{"compound": "YZr9O20", "space_group": "P1", "method": "ML-DFT-HSE06", "predicted bandgap [eV]": 1.74}
{"compound": "Ce2Ni2In", "space_group": "P4/mbm", "method": "ML-DFT-HSE06", "predicted bandgap [eV]": 0.00}
{"compound": "Fr4NaLi2S2F3", "space_group": "P63/mmc", "method": "ML-DFT-HSE06", "predicted bandgap [eV]": 3.12}
{"compound": "silver bismuth sulfide", "space_group": "P63mc", "method": "ML-DFT-HSE06", "predicted bandgap [eV]": 1.44}
{"compound": "Be2C2Se", "space_group": "I41/amd", "method": "ML-DFT-HSE06", "predicted bandgap [eV]": 1.59}
{"compound": "Fe2BeAs2", "space_group": "P42/nmc", "method": "ML-DFT-HSE06", "predicted bandgap [eV]": 0.10}
{"compound": "C16H16N2O4Ca", "space_group": "P2/c", "method": "ML-DFT-HSE06", "predicted bandgap [eV]": 3.99}
{"compound": "Na2Cu2ZrS4", "space_group": "C2/m", "method": "ML-DFT-HSE06", "predicted bandgap [eV]": 0.71}
{"compound": "MgGe6Te7", "space_group": "R3", "method": "ML-DFT-HSE06", "predicted bandgap [eV]": 0.94}
{"compound": "Ca8TbLuGe2Br11", "space_group": "P1", "method": "ML-DFT-HSE06", "remark": "4f levels left out", "predicted bandgap [eV]": 0.31}
{"compound": "CoGeTe", "space_group": "P21/c", "method": "ML-DFT-HSE06", "predicted bandgap [eV]": 0.71}
{"compound": "Rb2Mg3W6O16", "space_group": "P63/mmc", "method": "ML-DFT-HSE06", "predicted bandgap [eV]": 2.80}
{"compound": "CdAl4As4Se", "space_group": "Pca21", "method": "ML-DD-r2SCANH with spin-orbit coupling", "predicted bandgap [eV]": 2.61}
{"compound": "Ca12CoHf10TaO36", "space_group": "R3m", "method": "ML-DFT-HSE06", "predicted bandgap [eV]": 4.45}
{"compound": "GeSi2Se6", "space_group": "Ibam", "method": "ML-DFT-HSE06", "predicted bandgap [eV]": 2.11}
{"compound": "MnCd7Cu16Si8Te8S24", "space_group": "P1", "method": "ML-DFT-HSE06", "predicted bandgap [eV]": 1.79}
{"compound": "LiCuP2Te4", "space_group": "P2221", "method": "ML-DFT-HSE06", "predicted bandgap [eV]": 1.25}
{"compound": "PuSi6Ag3Sb9P", "space_group": "P1", "method": "ML-DFT-HSE06", "predicted bandgap [eV]": 0.28}
{"compound": "Rb3Zn2F7", "space_group": "I4/mmm", "method": "ML-DFT-HSE06", "predicted bandgap [eV]": 6.65}
{"compound": "Sc5Ir6Mn", "space_group": "P63mc", "method": "ML-DFT-HSE06", "predicted bandgap [eV]": 0.00}
{"compound": "Ca3Ag2SbTe7", "space_group": "P-3", "method": "ML-DFT-HSE06", "predicted bandgap [eV]": 0.00}
{"compound": "Cs4HCl2F", "space_group": "P2/m", "method": "ML-DFT-HSE06", "predicted bandgap [eV]": 4.46}
{"compound": "BaBiGaO4", "space_group": "P31", "method": "ML-DFT-HSE06", "predicted bandgap [eV]": 4.54}
{"compound": "Ca3TiO6", "space_group": "Cmc21", "method": "ML-DFT-HSE06", "predicted bandgap [eV]": 4.37}
{"compound": "Sr27Po26Cl", "space_group": "F-43m", "method": "ML-DFT-HSE06", "predicted bandgap [eV]": 0.00}
{"compound": "C5H8FNO2", "space_group": "P212121", "method": "ML-DFT-HSE06", "predicted bandgap [eV]": 6.76}
{"compound": "Ba2ZnAlF9", "space_group": "Pnma", "method": "ML-DFT-HSE06", "predicted bandgap [eV]": 8.18}
{"compound": "In4CaIr2", "space_group": "R-3m", "method": "ML-QSGW", "predicted bandgap [eV]": 0.17}
{"compound": "NaIrGa2", "space_group": "Cmcm", "method": "ML-DFT-HSE06", "predicted bandgap [eV]": 0.00}
{"compound": "La2TlO4", "space_group": "Cmce", "method": "ML-DFT-HSE06", "predicted bandgap [eV]": 0.73}
{"compound": "CsAg15Ga16Se24S8", "space_group": "P1", "method": "ML-DFT-HSE06", "predicted bandgap [eV]": 1.65}
{"compound": "Al4Ge3S6O6", "space_group": "P-1", "method": "ML-DFT-HSE06", "predicted bandgap [eV]": 3.37}